Estimated by a model fitted to DFT

At the surrogate r2SCAN+rVV10 level, hexagonal Mg(0001) deposited on monoclinic As2Te3(001) (remark: this method failed a lab check: work of separation) shows an interface separation energy of 0.91 J/m2.
At the surrogate r2SCAN+rVV10 level, orthorhombic CaTi2O4(001) deposited on monoclinic ScNbO4(110) (remark: this method failed a lab check: work of separation) shows an interface separation energy of 1.44 J/m2.